The ML-estimated average atomic volume of Dy2Li is roughly 31 Å³.
The ML-estimated average atomic volume of Mo3Sb (Pm-3n) is roughly 16.0 Å³.
The ML-estimated average atomic volume of NaBa4B10IO18F2 is roughly 13.2 Å³.
The ML-estimated average atomic volume of MnMoO15TeY6 is roughly 13.4 Å³.
The ML-estimated average atomic volume of SnBr3 is roughly 36 Å³.
The ML-estimated average atomic volume of Ce3Si2As6Pd9Ru6 is roughly 17.3 Å³.
The ML-estimated average atomic volume of NaH5CSNO4 is roughly 9.9 Å³.